Surrogate-model predictions

compound  symmetry  case  functional  binding energy (positive if they attract) (P_O(+2) + Re_Hf(+2) → P_O–Re_Hf(+4)) [eV]
monoclinic HfO2  P21/c  complex of P replacing an O atom and Re substituting for Hf  surrogate HSE06  0.18